Compound; Functional; Remark; Work of separation [J/m²]
YTaO4(001) on cubic CaTiO3(110); ML-r2SCAN+rVV10; this method failed a lab check; 1.83